Surrogate-model predictions

With ML-predicted HSE06, we obtain for a Cd_Hf substitution paired with Sc substituting for Hf in m-HfO2 a reaction energy gain for Cd_Hf(+1) + Sc_Hf(0) → Cd_Hf–Sc_Hf(+1) of 0.68 eV.